Machine-learning estimates for possibly hypothetical materials (not simulated directly).

crystal  symmetry  functional  remark  result
cubic PdIrTi6  Pm-3, #200  ML-DFT-r2SCAN  probably metallic, and in good metals electrons carry most of the heat  κph,min 0.92 W/(m K)
orthorhombic Sn2Pr  Pnma, #62  ML-DFT-r2SCAN  -  imaginary part of the dielectric constant due to interband transitions at 3 eV 17.2
tetragonal Cu2CoZr3  P4/mmm, #123  ML-DFT-r2SCAN  -  imaginary part of the dielectric constant due to interband transitions at 5 eV 10.4
tetragonal CuFeAsO  P4/nmm, #129  ML-DFT-r2SCAN  -  electronic DOS at the Fermi energy 0.378 per eV per atom
Im-3m Ta(110) on Fm-3m LaP(100)  -  ML-r2SCAN+rVV10 with HSE06 band edges  this method failed a lab check  ΦBp 0.60 eV
orthorhombic CuIrTi  Cmcm, #63  ML-DFT-r2SCAN  -  spectral position of the reflectivity minimum 472 nm
Li2CdSnTe4  Pc  ML-DFT-r2SCAN  -  volume 33.5 Å3/atom
tetragonal Pt37Ta3Er2Y6  P4/mmm, #123  ML-DFT-r2SCAN  4f levels left out  estimated Eg (with SOC) 0.00 eV
monoclinic CoSi2O10P2  P21/c, #14  ML-r2SCAN+U  -  largest sphere-integrated spin magnetic moment 2.71 μ_B
orthorhombic SnBeSe3  P2221, #17  ML-r2SCAN+rVV10  -  atomisation energy per atom 3.68 eV atom⁻¹
Ca10Rh7Al3  P63/mcm  ML-DFT-r2SCAN  -  √⟨v_F²⟩ 3.11 ×10⁵ m/s
monoclinic ZrSc  C2/m, #12  ML-DFT-r2SCAN  -  imaginary part of the dielectric constant due to interband transitions at 0.75 eV 44.9